formula & space group & theory & C12 [GPa] \\
\hline
ScCr$_2$HfS$_6$ & Pnma, no. 62 & ML-r2SCAN meta-GGA & 57 \\
YAl$_2$Ga$_5$ & Immm, no. 71 & ML-r2SCAN meta-GGA & 54 \\